These notes report only estimates from a machine-learned model of what the named methods would give, not calculations or measurements. Some random noise has been added.

The value we adopt for the ML-predicted r²SCAN relaxed work of adhesion of CoAl (110) in contact with WSi-terminated W5Si3-type W5Si3 (110) across an interface containing an amount of S equivalent to 0.12 ML (remark: not checked against measurements) is about 2.54 J/m^2.
Q: What is the ML-predicted HSE pairing energy for neutral pair from neutral constituents (positive = bound) for the Cu–W complex (Cu_Si–W_Ge) in zinc blende SiGe (modeled as an ordered alloy)? A: about 0.8 eV.
ML-predicted HSE predicts the interstitial trapping energy for the Sb2V complex in Ge after capturing Pd at an interstitial site (remark: all defects neutral) to be 2.4 eV.
The ML-predicted r²SCAN functional places the interfacial dopant segregation energy for S on the Ge sublattice at the plane of contact between Ca2In and Ge (110) (remark: an idealized interface) at -3.97 eV.
For reference, the ML-predicted HSE binding energy (neutral defects, positive if bound) for a Cr–N defect pair (Cr$_\text{Ge}$–N$_\text{Ge}$) in α-Ge is 2.34 eV.
Applied to the Au (111)/ZrO2 (001) (baddeleyite type) boundary decorated with N at 0.50 monolayer coverage (remark: this method failed a lab check: a work of adhesion's change between two substrates), ML-predicted r2SCAN+rVV10 gives the relaxed film-substrate work of separation as 0.3 J/m^2.
